formula & symmetry & system & method & remark & result \\
\hline
LiTi4Cd2In & I4/mcm, No. 140 & (211) surface plane & ML-r²SCAN & - & work function φ 3.78 eV \\
Sr2InGeS5 & Cmc21 & - & ML-r²SCAN & - & estimated bandgap energy 0.00 eV \\
AcUGe4 & P4/mmm, No. 123 & - & ML-r²SCAN & - & bulk elastic modulus 73 GPa \\
Pd & - & dilute Ru dopant & ML-r²SCAN & - & solution energy relative to the elemental solute 0.49 eV \\
BaZnLa2O5 & C2, No. 5 & - & ML-r²SCAN & - & optical permittivity ε_opt 4.45 \\
GaAs0.4375P0.5625/GaAs0.125Sb0.875 on GaSb(001) & - & - & ML-HSE06 + spin-orbit coupling & this method failed a lab check & band offset CBM(GaAs0.125Sb0.875) − CBM(GaAs0.4375P0.5625) 0.40 eV \\
K3Mn2CoMo3O12F3 & Cm & - & ML-r²SCAN & - & ε_elec from r2SCAN 3.36 \\
AlSiCP & P3m1, No. 156 & - & ML-HSE & - & estimated bandgap energy 2.35 eV \\